## tetragonal CaRuAgP in P4mm, #99
ML-r²SCAN results
−Re(ε)/Im(ε) at a wavelength of 633 nm: 0.2

## Fdd2 Sr3P4(110) on Fd-3m MgSc2S4(110)
ML-r2SCAN+rVV10 with HSE06 band edges results
conduction band offset of Sr3P4 with respect to MgSc2S4: 0.6 eV

## orthorhombic Ba7SrGe20As4N28 in Pmn21, #31
ML-r²SCAN results
highest thickness-shear piezoelectric coupling K²: 1 %

## monoclinic AlH20C13 in Cc, #9
ML-r2SCAN, of the electrons alone, at long wavelengths results
birefringence magnitude: 0.10

## orthorhombic LaPtIn4 in Cmcm, #63
ML-r²SCAN results
elastic constant C66: 33 GPa

## orthorhombic KInBr4 in Pnma, #62
ML-HSE06 results
optical index n: 1.7

## tetragonal Fe3Te in P4/nmm, #129
ML-r²SCAN results
figure of merit ρ_0λ: 18 ×10⁻¹⁶ Ω m²

## cubic Lu2U3Co2Ni3 in I-43d, #220
ML-r²SCAN results
fraction of incident sunlight absorbed by an opaque specimen: 39 %